Estimated by a model fitted to DFT

ML-predicted r²SCAN+rVV10 gives orthorhombic Sr3As4(010) covered by body-centered tetragonal indium(101) (remark: this method failed a lab check: work of separation) a work of separation W_sep of 0.75 J m⁻².
ML-predicted r²SCAN+rVV10 gives P-31c Ti3O(0001) on I41/amd Mo2N(001) a work of separation W_sep of 4.71 J m⁻².
ML-predicted r²SCAN+rVV10 predicts that rhombohedral ZnPtF6(12-32) covered by hexagonal tungsten mononitride (10-10) (remark: this method failed a lab check: work of separation) has a work of separation W_sep of 1.1 J m⁻².
ML-predicted r²SCAN+rVV10 gives rhodium(111)/tungsten disilicide (001) (remark: this method has passed no lab check, and failed one on pairs that react) a work of separation W_sep of 5.09 J m⁻².
ML-predicted r²SCAN+rVV10 gives orthorhombic LaOS(201) covered by C15 NdMg2(110) (remark: this method failed a lab check: work of separation) a work of separation W_sep of 2.06 J m⁻².
ML-predicted r²SCAN+rVV10 predicts that cubic V3Ge(110) covered by cubic YPd3(110) has a work of separation W_sep of 4.37 J m⁻².
ML-predicted r²SCAN+rVV10 predicts that fcc palladium(110) covered by pyrite-type palladium diantimonide (110) has a work of separation W_sep of 3.34 J m⁻².
ML-predicted r²SCAN+rVV10 predicts that rhombohedral PtTe(0001) covered by cubic PtAl(111) has a work of separation W_sep of 1.78 J m⁻².
ML-predicted r²SCAN+rVV10 gives hexagonal Ta4AlC3(0001) covered by rhombohedral B13C2(0001) a work of separation W_sep of 5.26 J m⁻².
ML-predicted r²SCAN+rVV10 gives Fm-3m RbI(100) on I-4 ZnGa2Te4(100) a work of separation W_sep of 0.14 J m⁻².
ML-predicted r²SCAN+rVV10 gives Fm-3m SrS(100) on F-43m CdSe(110) a work of separation W_sep of 0.55 J m⁻².
ML-predicted r²SCAN+rVV10 gives monoclinic Sr2Ru3O10(100) covered by fcc copper(111) a work of separation W_sep of 1.5 J m⁻².
ML-predicted r²SCAN+rVV10 predicts that P-62m CaAgAs(10-10) on Fm-3m MgO(100) has a work of separation W_sep of 0.64 J m⁻².
ML-predicted r²SCAN+rVV10 gives P4/nmm ZrS(001) on P6/mmm BaAg5(10-10) a work of separation W_sep of 0.9 J m⁻².
ML-predicted r²SCAN+rVV10 predicts that bcc tungsten(100) covered by C15 ScNi2(100) has a work of separation W_sep of 4.94 J m⁻².
ML-predicted r²SCAN+rVV10 predicts that Pa-3 CuS2(110) on Pa-3 PdAs2(110) has a work of separation W_sep of 1.73 J m⁻².
ML-predicted r²SCAN+rVV10 predicts that tetragonal magnesium fluoride (100) covered by cubic LaRh2(110) (remark: this method failed a lab check: work of separation) has a work of separation W_sep of 0.88 J m⁻².
ML-predicted r²SCAN+rVV10 gives tetragonal titanium diantimonide (110) covered by cubic hafnium nitride (100) a work of separation W_sep of 1.63 J m⁻².
ML-predicted r²SCAN+rVV10 predicts that cubic Ba3SnO(100) covered by monoclinic Pd7Se2(10-1) has a work of separation W_sep of 2.22 J m⁻².
ML-predicted r²SCAN+rVV10 gives cubic PdCu3(100) covered by trigonal Ti3O(0001) a work of separation W_sep of 4.82 J m⁻².
ML-predicted r²SCAN+rVV10 gives cubic potassium bromide (100) covered by pyrochlore bismuth iridate (100) (remark: this method failed a lab check: work of separation) a work of separation W_sep of 0.35 J m⁻².
ML-predicted r²SCAN+rVV10 gives tetragonal Ca2ZnN2(001) covered by tetragonal Ba4As2O(001) a work of separation W_sep of 0.67 J m⁻².
ML-predicted r²SCAN+rVV10 gives CsCl-type TmTl(111) covered by hexagonal magnesium(0001) a work of separation W_sep of 1.54 J m⁻².
ML-predicted r²SCAN+rVV10 gives I4/mmm TiH2(101) on P-62m Pd2Si(10-10) a work of separation W_sep of 2.23 J m⁻².
ML-predicted r²SCAN+rVV10 predicts that hexagonal ruthenium(0001) covered by monoclinic Ni3Sn4(100) has a work of separation W_sep of 3.17 J m⁻².
ML-predicted r²SCAN+rVV10 gives P-6m2 TaN(11-20) on C2/m ZnV2O6(10-1) (remark: this method failed a lab check: work of separation) a work of separation W_sep of 2.53 J m⁻².
ML-predicted r²SCAN+rVV10 gives cubic cesium tellurium bromide (111) covered by rhombohedral bismuth triiodide (0001) a work of separation W_sep of 0.18 J m⁻².
ML-predicted r²SCAN+rVV10 gives cubic rubidium bromide (110) covered by rhombohedral cesium germanium iodide (11-20) a work of separation W_sep of 0.2 J m⁻².
ML-predicted r²SCAN+rVV10 gives cubic yttrium phosphide (100) covered by orthorhombic platinum silicide (100) a work of separation W_sep of 1.59 J m⁻².
ML-predicted r²SCAN+rVV10 gives trigonal silver subfluoride (01-11) covered by orthorhombic AuSn4(001) a work of separation W_sep of 1.06 J m⁻².
ML-predicted r²SCAN+rVV10 predicts that orthorhombic sodium pentasulfide (110) covered by orthorhombic strontium pyroniobate (010) has a work of separation W_sep of 0.36 J m⁻².
ML-predicted r²SCAN+rVV10 predicts that tetragonal tungsten disilicide (101) covered by hexagonal niobium diboride (11-20) has a work of separation W_sep of 3.14 J m⁻².